Surrogate-model predictions

| Formula | Functional | Remark | Work of separation [J/m²] |
|---|---|---|---|
| trigonal TiSe2(0001) on c-BN(110) | ML-r2SCAN+rVV10 | this method failed a lab check: work of separation | 0.3 |
| cubic YSb(100) on fcc Pd(100) | ML-r2SCAN+rVV10 | - | 2.9 |
| P-3m1 TiTe2(0001) on Fd-3m YNi2(111) | ML-r2SCAN+rVV10 | - | 1.9 |
| fcc Co(111) on β-Mo2N(100) | ML-r2SCAN+rVV10 | - | 3.8 |
| tetragonal Ba3In2O6(001) on orthorhombic BaNb2O6(010) | ML-r2SCAN+rVV10 | - | 0.5 |
| tetragonal Ca4As2O(001) on cubic SrSe(100) | ML-r2SCAN+rVV10 | - | 1.2 |
| cubic LaPb3(111) on FeB-type ZrGe(001) | ML-r2SCAN+rVV10 | - | 1.6 |
| tetragonal V3B2(110) on fcc Rh(111) | ML-r2SCAN+rVV10 | - | 6 |
| orthorhombic IrSi(011) on hexagonal NdGa2(0001) | ML-r2SCAN+rVV10 | - | 3.1 |
| hexagonal Al5C3N(0001) on zinc-blende ZnTe(111)A | ML-r2SCAN+rVV10 | - | 0.4 |
| orthorhombic HfSi(001) on tetragonal NbP(101) | ML-r2SCAN+rVV10 | - | 2.7 |
| orthorhombic BaAg2(112) on orthorhombic VB(010) | ML-r2SCAN+rVV10 | - | 2.3 |
| monoclinic Ir4Si5(100) on rhombohedral RbErS2(0001) | ML-r2SCAN+rVV10 | this method failed a lab check: work of separation | 0.4 |
| rhombohedral Ba2PCl(0001) on orthorhombic CaCl2(100) | ML-r2SCAN+rVV10 | - | 0.4 |
| Fm-3m SrS(100) on Pnma SrHfO3(010) | ML-r2SCAN+rVV10 | - | 1.8 |
| tetragonal WSi2(101) on hexagonal NbAu2(10-11) | ML-r2SCAN+rVV10 | - | 3.4 |
| hcp Tl(0001) on hexagonal MgB2(10-11) | ML-r2SCAN+rVV10 | - | 1.1 |
| fcc Pd(100) on hexagonal YCuO2(11-22) | ML-r2SCAN+rVV10 | this method failed a lab check: work of separation | 1.6 |
| hexagonal GaS(0001) on rhombohedral B6P(10-11) | ML-r2SCAN+rVV10 | - | 1 |
| cubic CoAl(110) on hexagonal LaGa2(10-11) | ML-r2SCAN+rVV10 | - | 2.6 |
| tetragonal LuVO4(110) on orthorhombic ZnSiN2(100) | ML-r2SCAN+rVV10 | - | 1.2 |
| cubic YIr2(111) on tetragonal HgCdTe2(100) [zincblende (110)] | ML-r2SCAN+rVV10 | this method failed a lab check: work of separation | 2.2 |
| hexagonal Zr(0001) on orthorhombic PbO(100) | ML-r2SCAN+rVV10 | this method failed a lab check: work of separation | 1.2 |
| orthorhombic Na2S5(110) on orthorhombic SrHfO3(001) | ML-r2SCAN+rVV10 | - | 0.7 |